# Surrogate-model predictions for real and hypothetical materials

crystal & symmetry & functional & heat of formation [eV/atom] \\
\hline
MgInGaO4 & Cmcm & ML-r2SCAN & -2.20 \\